Q: What does ML-r²SCAN give for ZnY2S4 (Fd-3m)?
A: The high-frequency relative permittivity is 5.82.

Task: estimate the ML-HSE result for TiSn₁₅H₆₄ (No. 1).
Answer: high-frequency relative permittivity 3.00